Output of a DFT surrogate for materials that may not exist (not first-principles results).

Compound  Method  Remark  Ec − EF at the interface [eV]
monolayer SnS2 on TaS2  ML-r2SCAN+rVV10 with HSE06 band edges  this method failed a lab check  1.11
monolayer α-In2Se3 (octahedral In down) on Pb(111)  ML-r2SCAN+rVV10 with HSE06 band edges  this method failed a lab check  -0.53
1L BiOCl/VSe2 interface  ML-r2SCAN+rVV10 with HSE06 band edges  this method failed a lab check  0.55
monolayer Sb2Te3 on Re(10-10)  ML-r2SCAN+rVV10 with HSE06 band edges  this method failed a lab check  -0.10
1L WSSe (S side down)/Pd(111) interface  ML-r2SCAN+rVV10 with HSE06 band edges  this method failed a lab check  0.90
1L Bi2Te3/IrTe2 interface  ML-r2SCAN+rVV10 with HSE06 band edges  this method failed a lab check  -0.25
1L GeSe/Sn(101) interface  ML-r2SCAN+rVV10 with HSE06 band edges  this method failed a lab check  0.93
1L Bi2Te3/Sn(100) interface  ML-r2SCAN+rVV10 with HSE06 band edges  this method failed a lab check  -0.65
1L Bi2Te3/Zn(0001) interface  ML-r2SCAN+rVV10 with HSE06 band edges  this method failed a lab check  -0.67
1L MoS2/NiAl(110) interface  ML-r2SCAN+rVV10 with HSE06 band edges  this method failed a lab check  0.61
1L MoS2/Cu(111) interface  ML-r2SCAN+rVV10 with HSE06 band edges  this method failed a lab check  0.50
1L PdSe2/HfSiS interface  ML-r2SCAN+rVV10 with HSE06 band edges  this method failed a lab check  1.02
monolayer Bi2Se3 on Al(100)  ML-r2SCAN+rVV10 with HSE06 band edges  this method failed a lab check  -0.80
monolayer SnSe on TiN(100)  ML-r2SCAN+rVV10 with HSE06 band edges  this method failed a lab check  0.09
monolayer Bi2Se3 on PdTe2  ML-r2SCAN+rVV10 with HSE06 band edges  this method failed a lab check  -0.56
monolayer ZrS3 on TiS2  ML-r2SCAN+rVV10 with HSE06 band edges  this method failed a lab check  1.20
1L Bi2Se3/Ru(10-10) interface  ML-r2SCAN+rVV10 with HSE06 band edges  this method failed a lab check  -0.45
1L InSe/V(110) interface  ML-r2SCAN+rVV10 with HSE06 band edges  this method failed a lab check  0.95
1L α-In2Se3 (tetrahedral In down)/PtTe interface  ML-r2SCAN+rVV10 with HSE06 band edges  this method failed a lab check  0.75
1L MoTe2/Au(111) interface  ML-r2SCAN+rVV10 with HSE06 band edges  this method failed a lab check  0.62
1L SnS2/Cu(110) interface  ML-r2SCAN+rVV10 with HSE06 band edges  this method failed a lab check  0.56
1L GeS/HfTe2 interface  ML-r2SCAN+rVV10 with HSE06 band edges  this method failed a lab check  1.72
1L antimonene/Ag(111) interface  ML-r2SCAN+rVV10 with HSE06 band edges  this method failed a lab check  0.59
1L WS2/NiSi2(111) interface  ML-r2SCAN+rVV10 with HSE06 band edges  this method failed a lab check  0.75